README: all listed values are machine-learned estimates of what the stated method would give and should not be cited as calculations or measurements. Some random noise has been added.

We report the ML-predicted HSE06 pair binding strength (energy by which the neutral pair lies below its separate neutral constituents) for Se substituting for S and one N atom in place of a host S atom on neighbouring sites in monolayer WS2 as about 0.8 eV.
For the interfacial work of separation (both surfaces relaxed, impurity retained by the one that binds it more strongly) of the CuZn(110)/FeSi-type CoSi(110) interface after the addition of P impurities at 6.5e14 cm⁻² (remark: this method has passed no lab check, and failed one on pairs that react), ML-predicted r2SCAN+rVV10 yields 1.6 J/m2.
ML-predicted HSE06 pair binding strength (energy by which the neutral pair lies below its separate neutral constituents) for a complex of an interstitial O atom and the Ca_Si substitutional defect at nearest-neighbour separation in α-quartz SiO2: 2.6 eV.
When the interface between Ni(001) and SiC(110) (zinc blende structure) containing an amount of F equivalent to 0.72 ML (remark: not checked against measurements) is treated with ML-predicted r2SCAN, the relaxed work of adhesion is about 0.0 J/m2.
With ML-predicted HSE06, the neutral-pair binding energy (positive when the pair is more stable than its separate neutral parts) for rock-salt MgO with a single Zr interstitial sitting right next to a single N atom replacing O is 5.28 eV.
If you need the trap binding energy (last interstitial only, all species neutral, positive if trapped) for germanium containing a single Al interstitial attached to a cluster of four P substituted next to a vacancy, ML-predicted HSE06 gives about 3.95 eV.
The entry for the vacancy-dopant cluster Se2Al2V in silicon (remark: all defects neutral) records the ML-predicted HSE06 overall binding energy as 7.2 eV.
Our ML-predicted r2SCAN estimate of the relaxed adhesion energy (work per area to split the interface, minimized over which surface keeps the impurity) for the Au(111)-on-BaSO4(100) (baryte structure) interface carrying C impurities at 3.5e14 cm⁻² (remark: not checked against measurements) is 0.0 J/m².
Evaluating the separation energy per unit area (after relaxation, impurity kept on the side that minimizes the energy) for Zn(0001) on TiSi2(001) (C49 structure) with H at a coverage of 3/4 ML where the two meet (remark: this method has passed no lab check, and failed one on pairs that react) with ML-predicted r2SCAN+rVV10 gives 0.5 J/m².
Within ML-predicted HSE06, the binding energy (drop in energy from two distant neutral defects to one neutral pair) for an interstitial Ag atom adjacent to the H_i defect in SrTiO3 comes to about 0.5 eV.
The ML-predicted r2SCAN result for the solute segregation energy (energy with the dopant at its preferred interface site less that with it in the semiconductor) of a single Sn atom replacing Si in the interfacial region of amorphous Ta0.7Ga0.3O2.2/Si(001) (remark: an idealized interface; a learned potential made the glass) is -0.54 eV.
For a system consisting of a pair of adjacent defects in Ge (Fd-3m) comprising the N_Ge substitutional defect and a substitutional Sn atom, the ML-predicted HSE06 association energy (energy released on pairing, with all species neutral) is 0.64 eV.
For the defect binding energy (pair and separate parts all uncharged, positive means bound) for Nb at a site normally held by Si and the Zn_Si substitutional defect on neighbouring sites in SiGe, ordered as zinc blende (the real alloy is random), the ML-predicted HSE06 value is 1.2 eV.
For germanium with an extra O atom between lattice sites sitting right next to the Cl_i defect, the binding energy (neutral pair relative to its separate neutral parts, positive if bound) expected from ML-predicted HSE06 is 0.8 eV.
The ML-predicted r2SCAN+rVV10 result for the interfacial work of separation of fluorite-type CoSi2(111) coated with Sn(100), with 9.8 H atoms per square nanometre at the boundary (remark: this method has passed no lab check, and failed one on pairs that react) is 0.63 J/m².
Q: What is the ML-predicted r2SCAN+rVV10 work of separation (relaxed separated slabs minus the joined interface, per unit area, with the impurity on its preferred side) for Al-ended Ti2AlN(0001) (211 MAX structure) coated with Cu3Au(111), with 8.1e14 atoms/cm² of N at the boundary (remark: this method has passed no lab check, and failed one on pairs that react)? A: 1.9 J/m².
